formula	space group	system	theory	E_f [eV]
Pt2AgV	P4/mmm	neutral Ag vacancy defect, Ag-rich	ML-r2SCAN	0.9
LiIrGe	Pmmn	neutral Ir vacancy, Ir-rich	ML-r2SCAN	1.4
TaY6SbO14	C2	neutral Y vacancy defect, Y-rich	ML-r2SCAN	13.6
Rb2CsInF6	Fm-3m	neutral In vacancy, In-rich	ML-r2SCAN	12.2
Sc5La3O12	Ia-3d	neutral Sc vacancy defect, Sc-rich	ML-r2SCAN	13.1
Be2GeON2	P63mc	neutral Be vacancy, Be-rich	ML-r2SCAN	6.9
Sn2Ag6Ca	P4/mmm	neutral Ca vacancy defect, Ca-rich	ML-r2SCAN	2.8
AlFe4Ge	P3m1	neutral Fe vacancy defect, Fe-rich	ML-r2SCAN	0.5
In2SrBa	P4/mmm	neutral Sr vacancy defect, Sr-rich	ML-r2SCAN	1.9
KPrSiSe4	P21	neutral Se vacancy, Se-rich	ML-r2SCAN	2.4
C15H13BrO4	P-1	neutral C vacancy defect, C-rich	ML-r2SCAN	0.3
BiTlGe2O6	P-1	neutral O vacancy defect, O-rich	ML-r2SCAN	3.1